Machine-learning estimates, not calculations

Task: estimate the ML-estimated r2SCAN result for Re_i, q = 0 in zinc-blende GaAs.
Answer: rate-limiting migration barrier 1.17 eV

Task: estimate the surrogate r2SCAN result for vacancy-mediated Nb_Ge (V_Ge partner) with charge -1 in Ge (space group Fd-3m) (diamond-cubic).
Answer: migration energy 1.61 eV

Q: What does ML-estimated r2SCAN give for mobile interstitial Ti, q = +1 in InP (zinc-blende)?
A: The migration barrier is 1.32 eV.

Q: What does estimated r2SCAN give for Nb_Ca with a neighbouring V_Ca with charge -1 in CaF2 (space group Fm-3m) (fluorite-type)?
A: The rate-limiting migration barrier is 2.58 eV.

Task: estimate the ML-r2SCAN result for interstitially diffusing Co, q = +2 in 4H-SiC.
Answer: activation energy for migration 2.37 eV

Task: estimate the ML-predicted r2SCAN result for the +2 state of Zn in interstitial configuration in C (space group Fd-3m) (diamond-cubic).
Answer: migration barrier 1.34 eV

Q: What does surrogate r2SCAN give for migration of interstitial Pt in LaAlO3 (space group R-3c) (rhombohedral, charge 0)?
A: The activation energy for migration is 1.44 eV.

Task: estimate the ML-predicted r2SCAN result for Si(i) in charge state +2 in Al2O3 (θ-phase).
Answer: activation energy for migration 0.86 eV

Q: What does estimated r2SCAN give for the -1 state of vacancy-mediated La_Zn (V_Zn partner) in ZnTe (space group F-43m) (zinc-blende)?
A: The diffusion barrier is 1.62 eV.

Q: What does ML-HSE06 give for the interstitial W atom [+1] in GeO2 (space group P3121) (α-quartz)?
A: The activation energy for migration is 1.35 eV.

Task: estimate the ML-HSE06 result for As migration by the vacancy mechanism in Ga2O3 (space group C2/m) (β-phase, on O's site, paired with a vacancy of O, charge +1).
Answer: diffusion barrier 2.61 eV

Task: estimate the ML-estimated r2SCAN result for Nb_Ir with a neighbouring V_Ir in Ir (space group Fm-3m) (fcc).
Answer: activation energy for migration 2.44 eV

Q: What does estimated HSE06 give for the 0 state of S_i in ZrO2 (monoclinic)?
A: The migration barrier is 1.83 eV.

Q: What does ML-estimated HSE06 give for interstitial Be diffusion in La2O3 (space group P-3m1) (hexagonal, charge 0)?
A: The activation energy for migration is 1.04 eV.

Task: estimate the surrogate r2SCAN result for Ru in interstitial configuration, q = 0 in BAs (zinc-blende).
Answer: hopping barrier for long-range diffusion 1.89 eV

Q: What does surrogate HSE06 give for Cl_N + V_N complex in charge state +3 in BN (space group F-43m) (zinc-blende)?
A: The migration barrier is 6.7 eV.

Task: estimate the ML-estimated r2SCAN result for interstitial antimony diffusion in BeO (space group P63mc) (wurtzite, charge -1).
Answer: migration enthalpy 1.29 eV

Task: estimate the surrogate r2SCAN result for F in interstitial configuration in charge state -1 in zinc-blende ZnS.
Answer: migration barrier 1.24 eV

Q: What does ML-predicted HSE06 give for the -1 state of Y-site Ta with an adjacent Y vacancy in rhombohedral YOF?
A: The migration barrier is 3.47 eV.

Q: What does surrogate r2SCAN give for interstitial Pt, q = +2 in SnO (tetragonal)?
A: The migration barrier is 1.08 eV.

Task: estimate the estimated r2SCAN result for the Te_O–V_O complex carrying total charge +2 in monoclinic HfO2.
Answer: hopping barrier for long-range diffusion 2.96 eV

Q: What does ML-r2SCAN give for Te(O) diffusing via V(O) in charge state +2 in TiO2 (space group I41/amd) (anatase)?
A: The energy barrier for diffusion (excluding formation) is 2.4 eV.

Task: estimate the ML-estimated r2SCAN result for migration of interstitial tantalum in Y3Al5O12 (space group Ia-3d) (garnet, charge +3).
Answer: rate-limiting migration barrier 1.5 eV

Q: What does estimated HSE06 give for interstitial Ti atoms carrying total charge 0 in GaSb (space group F-43m) (zinc-blende)?
A: The migration enthalpy is 1.07 eV.